Machine-learning estimates, not calculations

At the estimated r2SCAN+rVV10 level, Mg₃Sb₂(10-11) (P-3m1) with a BaS₃(101) (P-42₁m) overlayer shows a work of separation of 0.64 J/m².
According to estimated r2SCAN+rVV10, BaTiO₃(010) (Amm2) with a LaSF(001) (P4/nmm) overlayer has a work of separation of 1.39 J/m².